{"formula": "BaTi8ZnW2O22", "sg": "Cc", "xc": "ML-r2SCAN+U", "estimated least direct gap slope with log volume [eV]": 1.03}
{"formula": "CdZr2Br10", "sg": "Pc", "xc": "ML-r2SCAN", "estimated least direct gap slope with log volume [eV]": 0.83}
{"formula": "InRuF6", "sg": "Fm-3m", "xc": "ML-r2SCAN+U", "estimated least direct gap slope with log volume [eV]": 0.43}
{"formula": "FeZn(TeO3)2", "sg": "P2_1/c", "xc": "ML-r2SCAN", "estimated least direct gap slope with log volume [eV]": 2.54}
{"formula": "BiInN2", "sg": "Pmc21", "xc": "ML-r2SCAN", "estimated least direct gap slope with log volume [eV]": 0.02}
{"formula": "GeP8Ru2Pt", "sg": "P3_221", "xc": "ML-r2SCAN", "estimated least direct gap slope with log volume [eV]": -1.80}
{"formula": "LiSn2B", "sg": "P42/nmc", "xc": "ML-r2SCAN", "estimated least direct gap slope with log volume [eV]": -1.16}
{"formula": "Tl2CdSiTe4", "sg": "I-42m", "xc": "ML-r2SCAN+rVV10", "estimated least direct gap slope with log volume [eV]": 3.61}
{"formula": "Mg2VO4", "sg": "Imma", "xc": "ML-r2SCAN+U", "estimated least direct gap slope with log volume [eV]": 0.80}
{"formula": "SrCaHfCuSiO7", "sg": "P21/c", "xc": "ML-r2SCAN", "estimated least direct gap slope with log volume [eV]": 0.13}
{"formula": "C5H12BaCl2O11As2", "sg": "C2/m", "xc": "ML-r2SCAN+rVV10", "estimated least direct gap slope with log volume [eV]": 0.28}
{"formula": "Al24H18BrZn2KO8", "sg": "P-1", "xc": "ML-r2SCAN+rVV10", "estimated least direct gap slope with log volume [eV]": 1.06}